These calculated values have been blurred a little, so none is exact

| formula | symmetry | system | theory | remark | result |
|---|---|---|---|---|---|
| 4H-SiC | P63mc | germanium on the silicon site beside boron substituting for silicon | approximate HSE06 | - | fixed-charge binding energy for B_Si(-1) + Ge_Si(0) → B_Si–Ge_Si(-1) 0.5 eV |
| wurtzite GaN | P63mc | As on the N site paired with C substituting for N | approximate HSE06 | - | energy released by the reaction As_N(+1) + C_N(0) → As_N–C_N(+1) 1.31 eV |
| m-HfO2 | - | nearest-neighbor pair of a tungsten atom occupying a hafnium site and a silicon atom occupying a hafnium site | approximate HSE06 | - | energy gain upon Si_Hf(0) + W_Hf(+1) → Si_Hf–W_Hf(+1) 0.62 eV |
| monoclinic ZrO2 | - | Ca on Zr's site next to Ga on Zr's site | approximate HSE06 | the host may rearrange around Ca_Zr–Ga_Zr(+1); a lower state of Ca_Zr–Ga_Zr(+1) may be missing; the host may rearrange around Ca_Zr(0); the host may rearrange around Ga_Zr(+1) | stabilization energy of the pair in Ca_Zr(0) + Ga_Zr(+1) → Ca_Zr–Ga_Zr(+1) 0.93 eV |
| Hf0.5Zr0.5O2 in hafnia's polar orthorhombic form, with Hf and Zr in alternate (001) planes | - | W on Hf's site next to a vacancy of Hf | approximate HSE06 | W_Hf–v_Hf(-5) may not be converged; W_Hf–v_Hf can rearrange into a lower defect; v_Hf can rearrange into a lower defect; a level of W_Hf–v_Hf may be missing | binding energy (positive if they attract) (W_Hf(-1) + v_Hf(-4) → W_Hf–v_Hf(-5)) -0.19 eV |
| α-Al2O3 | - | nearest-neighbour configuration of Ca at a site normally held by Al and the V_Al defect | approximate HSE06 | Ca_Al–v_Al(-4) may not be converged; Ca_Al–v_Al can rearrange into a lower defect; v_Al can rearrange into a lower defect | energy lowering upon pairing, Ca_Al(-1) + v_Al(-3) → Ca_Al–v_Al(-4) -0.87 eV |
| hafnon (HfSiO4) | - | F_O-V_Hf pair | approximate HSE06 | - | neutral complex dissociation energy 6.2 eV |